Learned estimates of DFT results for known or invented materials.

[an ML model of the study of adsorption in HSE06 (starting from r2SCAN's structures)] (100)-oriented Ti3Ca2O8 surface (C2/m): OH adsorption energy (HSE06) = 1.93 eV
[ML-r²SCAN] (001)-oriented Pt2CoCa2As3 surface (Immm): r²SCAN ΔE_ads(F) = -1.93 eV
[an ML model of the study of adsorption in HSE06 (starting from r2SCAN's structures)] (130)-oriented AgLa3O surface (Cmcm): Ead of C using HSE06 = 1.87 eV
[an ML model of the study of adsorption in HSE06 (starting from r2SCAN's structures)] TaPt3 (Pm-3m), (111) surface: Ead of H using HSE06 = -0.54 eV
[ML-r²SCAN] (100)-oriented InZnPd2 surface (Fm-3m): adsorption energy of NH3 calculated with the r²SCAN functional = -0.61 eV
[an ML model of the study of adsorption in HSE06+D4 (starting from r2SCAN's structures)] (10-1)-oriented WK2O3S surface (C2/m): H adsorption energy (HSE06+D4) = 1.18 eV
[ML-RPBE] ZnPt2 (P4/mmm), (111) surface: RPBE adsorption energy of H = -0.37 eV
[ML-r²SCAN] (110)-oriented Au2Mg surface (I4/mmm): r²SCAN ΔE_ads(H) = 0.14 eV
[an ML model of the study of adsorption in HSE06+D4 (starting from r2SCAN's structures)] (11-1)-oriented CoFe2MnGd2Si4 surface (Cm): N adsorption energy (HSE06+D4) = -1.28 eV
[ML-r²SCAN] (0001)-oriented InGa8Zr3 surface (P3m1): r²SCAN ΔE_ads(Cl) = -1.11 eV
[ML-RPBE] (11-21)-oriented InY2 surface (P-62m): RPBE adsorption energy of H = -1.04 eV
[an ML model of the study of adsorption in HSE06+D4 (starting from r2SCAN+rVV10's structures)] (100)-oriented NaGeSi2BO8 surface (P-1): H adsorption energy (HSE06+D4) = 0.19 eV